Estimates from a network trained on simulations (not calculations)

CePtZn in Cmcm, no. 63 was studied in ML-r²SCAN, where its average interband dielectric loss factor ε″ over the 800–2500 nm band equals 39.9.
CSn2Te3Y6 in C2/m, no. 12 was studied in ML-r²SCAN, where its average interband dielectric loss factor ε″ over the 800–2500 nm band equals 12.8.
CaIr4Si2 in P42/mnm, no. 136 was studied in ML-r²SCAN, where its average interband dielectric loss factor ε″ over the 800–2500 nm band equals 25.3.
AgSiTm in Pnma, no. 62 was studied in ML-r²SCAN, where its average interband dielectric loss factor ε″ over the 800–2500 nm band equals 19.0.
Bi3Ga3S5Sb2Y6 in Pm, no. 6 was studied in ML-r2SCAN+rVV10, where its average interband dielectric loss factor ε″ over the 800–2500 nm band equals 9.9.
Within ML-r²SCAN, Ag6GaZn5 in Cmmm, no. 65 is found to have an average interband dielectric loss factor ε″ over the 800–2500 nm band of 15.5.
Cu9MgZr2 in P4/mmm, no. 123 was studied in ML-r²SCAN, where its average interband dielectric loss factor ε″ over the 800–2500 nm band equals 35.7.
ordered Sr0.75Ca0.25BiPd in F-43m, no. 216 was studied in ML-r2SCAN+rVV10, where its average interband dielectric loss factor ε″ over the 800–2500 nm band equals 17.4.